ML estimates for known or invented materials (not first-principles results).

formula  symmetry  system  functional  remark  E(0/1−) - E_VBM [eV]
Ba2InO3F  P4/nmm  Mg on In's site  ML-r²SCAN with HSE06 band edges  further charges may be stable  0.68
HPO3  No. 2  hydrogen monovacancy (V_{H})  ML-HSE06  further charges may be stable  1.67
chalcopyrite BeGeAs2  -  carbon incorporated on the arsenic sublattice (C_{As})  ML-r²SCAN with HSE06 band edges  further charges may be stable  0.02
AgCuHgSiS4  No. 82  silver monovacancy (V_{Ag})  ML-HSE06  further charges may be stable  0.05
CaY2Si2S8  No. 9  boron incorporated on the calcium sublattice (B_{Ca})  ML-r²SCAN+rVV10 with HSE06 band edges  further charges may be stable  2.10
Ba4AgAuO6  Cmcm  K on Ba's site  ML-HSE06  further charges may be stable  0.15
Ba3Te3Mo2As6  No. 121  tellurium-on-arsenic antisite defect (Te_{As})  ML-DD-RSH-CAM  further charges may be stable  0.85
MgGeWN4  No. 146  interstitial magnesium (Mg_{i})  ML-r²SCAN with HSE06 band edges  further charges may be stable  3.53
Ag2HgGeSe4  I-42m  Al on Ge's site  ML-r²SCAN+rVV10 with HSE06 band edges  further charges may be stable  0.03
Ba2CaBi2  No. 164  calcium monovacancy (V_{Ca})  ML-HSE06  further charges may be stable  0.00
Mg2CdZnS4  No. 121  lithium incorporated on the magnesium sublattice (Li_{Mg})  ML-r²SCAN with HSE06 band edges  further charges may be stable  0.87
BaCN2  R-3m  N vacancy  ML-DD-RSH-CAM  further charges may be stable  5.19
Ba4Mo3Se7  No. 225  selenium monovacancy (V_{Se})  ML-HSE06  further charges may be stable  1.62
KZr2SbSe6  No. 162  selenium monovacancy (V_{Se})  ML-DD-RSH-CAM  further charges may be stable  1.67
ZnWO4  No. 13  nitrogen incorporated on the oxygen sublattice (N_{O})  ML-r²SCAN with HSE06 band edges  further charges may be stable  1.79
Ba3Si2B6O16  No. 2  molybdenum incorporated on the boron sublattice (Mo_{B})  ML-HSE06  further charges may be stable  5.24